The numbers that follow are not calculations or measurements: all are machine-learned estimates of what the specified method would give. Some random noise has been added.

Going by surrogate DFT (r2SCAN), the work of separation (relaxed, with the impurity staying on whichever surface gives the lower energy) for Ir(111)/spinel-type ZnGa2O4(001) with Ti at an areal density of 7.2 nm^-2 between film and substrate (remark: not checked against measurements) should be about 2.9 J/m2.
We consider RuAl(110) on ZrO2(111) (baddeleyite type) with N at 0.62 monolayer coverage where the two meet (remark: this method failed a lab check: a work of adhesion's change between two substrates), for which the surrogate r2SCAN+rVV10 separation energy per unit area (after relaxation, impurity kept on the side that minimizes the energy) is about 0.9 J/m2.
With the surrogate DFT (r2SCAN) functional, the work of separation for the Au(001)/Si-terminated FeSi-type CoSi(111) stack with Cl at 0.62 monolayer coverage between the layers (remark: not checked against measurements) works out to about 0.02 J/m2.
In surrogate r2SCAN+rVV10, the relaxed separation energy per unit area associated with CrB-type VB(111) covered first with 2.9 F atoms per square nanometre and then with TiN(001) (remark: this method has passed no lab check, and failed one on pairs that react) is 1.23 J/m2.
Result for a film of Pt3Sn(111) on litharge-type PbO(001) with an amount of H equivalent to 2/3 ML at the interface (remark: this method failed a lab check: a work of adhesion's change between two substrates), surrogate r2SCAN+rVV10 level, impurity-modified work of separation: about 0.4 J/m2.
We consider the Pd(111)/HfO2(210) (polar orthorhombic hafnia type) boundary decorated with B at a dose of 1.1e15 cm^-2 (remark: not checked against measurements), for which the surrogate DFT (r2SCAN) relaxed interfacial work of separation is 1.3 J/m2.
With the surrogate DFT (r2SCAN) functional, the interfacial work of separation (both surfaces relaxed, impurity retained by the one that binds it more strongly) for the Mo(110)/Fe2P-type Pd2Si(10-11) interface after the addition of F impurities at 1.3e15 cm⁻² (remark: not checked against measurements) works out to about 0.1 J/m2.
Note that the surrogate DFT (r2SCAN) relaxed work of separation (cost per unit area of detaching the film, with the impurity on the more favourable face) for the CoAl(110)-on-WSi-terminated W5Si3-type W5Si3(110) interface carrying B impurities at 9.0e14 cm⁻² (remark: not checked against measurements) is 3.4 J/m2.
The relaxed work of separation that surrogate r2SCAN+rVV10 assigns to Al3Sc(111)/FeB-type HfSi(210) with F at 0.12 monolayer coverage between film and substrate (remark: this method has passed no lab check, and failed one on pairs that react) is 1.9 J/m2.
Estimated relaxed adhesion energy (work per area to split the interface, minimized over which surface keeps the impurity) for Ag(001) bonded to rock salt-type SrO(001) with 9.1e14 atoms/cm² of C in between (remark: not checked against measurements) (surrogate DFT (r2SCAN)): about 0.2 J/m2.
For a layer of Ta(110) on a substrate of TiSi2(010) (C54 type) with 0.88 ML of B sandwiched between them (remark: this method has passed no lab check, and failed one on pairs that react), we find the surrogate r2SCAN+rVV10 relaxed work of separation (impurity left on the energetically preferred surface) to be 4.2 J/m2.
We report the surrogate DFT (r2SCAN) relaxed work of separation for Pt(111)/rutile-type IrO2(110) with 3.8 atoms/nm² of F between film and substrate (remark: not checked against measurements) as 0.64 J/m2.
The predicted relaxed adhesion energy (work per area to split the interface, minimized over which surface keeps the impurity) for the Co(0001)/ZrO2(101) (tetragonal zirconia type) boundary decorated with F at 0.56 monolayer coverage (remark: this method failed a lab check: a work of adhesion's change between two substrates), using surrogate r2SCAN+rVV10, is about 1.2 J/m2.
With the surrogate DFT (r2SCAN) functional, the relaxed separation work (lower of the values for leaving the impurity on the film or on the substrate) for Cu3Au(111)/ZrO2(101) (tetragonal zirconia type) with 10.3 atoms of C per square nanometre between film and substrate (remark: not checked against measurements) works out to about 0.3 J/m2.
For the relaxed separation work for Pd(111) deposited over N at 0.67 monolayer coverage on Zr-terminated aluminium diboride-type ZrB2(0001) (remark: this method has passed no lab check, and failed one on pairs that react), the surrogate r2SCAN+rVV10 value is 2.39 J/m2.
Question: For an interface holding S impurities at 1.3e15 cm⁻² between Pd(111) and A-type sesquioxide-type La2O3(0001) (remark: not checked against measurements), what is the relaxed separation work in surrogate DFT (r2SCAN)? Answer: about 0.3 J/m2.
